compound, space group, case, theory, remark, result
Zn₁₆ReP₇N₂₄, P1, -, ML-r²SCAN, -, orientation-averaged linear expansion coefficient α(300 K) 5 ppm/K
Al₅P₃Te₃, P6₃, interstitial Li atom (Liᵢ), ML-HSE, further charges may be stable, (+/0) donor level above the valence band 1.6 eV